Machine-learning estimates, not calculations

estimated HSE06 predicts that Pt on Si's site next to interstitial Cu in 4H-SiC in P63mc has a binding energy (neutral pair from neutral constituents, positive if bound) of 2.53 eV.